formula & symmetry & system & theory & result \\
\hline
tetragonal YZrSb$_2$ & I4$_1$/amd & - & ML-r²SCAN+rVV10 & absorptive part ε$_2$ of the interband dielectric function averaged from 800 to 2500 nm 12.6 \\
CuZn2Ga8 & Immm & - & ML-DFT-r2SCAN & reflectivity at 650 nm 82.7 % \\
triclinic CuZn$_3$GaS$_5$ & P1 & - & ML-DFT-r2SCAN & sub-bandgap reflectance 0.181 \\
triclinic C$_{10}$H$_{10}$Cl$_2$HgN$_6$O$_2$ & P-1 & - & ML-r²SCAN+rVV10 & estimated direct band gap with SOC 2.48 eV \\
orthorhombic CaMg$_2$Zn & Cmcm & - & ML-DFT-r2SCAN & C11 56 GPa \\
Sc4In2O9 & P-3c1 & - & ML-r²SCAN+rVV10 shifted to the HSE06 gap & Abbe's number 38.6 \\
ScInGeSe4 & P21 & - & ML-r²SCAN + spin-orbit coupling & conduction band spin-splitting energy 0.8 meV \\
orthorhombic K$_2$Ba$_4$Ca$_3$Ge$_6$Ir$_6$ & Cmmm & - & ML-DFT-r2SCAN & S-wave velocity V$_S$ 1.73 km/s \\
monoclinic H$_3$I$_{11}$ & Cm & (011)-oriented surface, from the bulk band edges & ML-DFT-r2SCAN & electron affinity 4.50 eV \\
monoclinic K$_2$PuI$_4$Cl$_2$ & C2/m & - & ML-r²SCAN+U+rVV10 shifted to the HSE06 gap & maximum theoretical PV efficiency for a 0.5-micrometer-thick absorber (direct absorption only) 23.8 % \\
rhombohedral Ga$_2$AlSe$_2$S$_2$ & R-3m & - & ML-r²SCAN+rVV10 & formation enthalpy with spin-orbit coupling -0.86 eV atom⁻¹ \\
cubic MgRuO$_3$ & Pm-3m & - & ML-DFT-r2SCAN & reflectivity at 550 nm 18.7 % \\